These calculated values have been blurred a little, so none is exact

formula, space group, case, theory, remark, result
Ge, -, "C_Ge–V_Ge pair in the -2 charge state, diamond-cubic", approximate r2SCAN, -, hopping barrier for long-range diffusion (in all three dimensions) 2.02 eV
ZnS, F-43m, "mobile interstitial Co, q = +1, zinc-blende, unpaired electrons: 2", approximate HSE06, -, kinetic barrier to long-range diffusion (in all three dimensions) 0.44 eV
"crystalline InGaZnO4, with Ga and Zn ordered in rows", -, "interstitial Mn with charge +3, unpaired electrons: 4", approximate HSE06, "In r2SCAN a form with the displaced host atom further from the guest, or the host further rearranged, lies up to 0.1 eV below the lowest compact form", migration barrier (along [0 1 0]) 1.12 eV
GeO2, P3121, "interstitial Sn diffusion, α-quartz, charge +2", approximate r2SCAN, -, long-range migration barrier (along [0 0 1]) 0.28 eV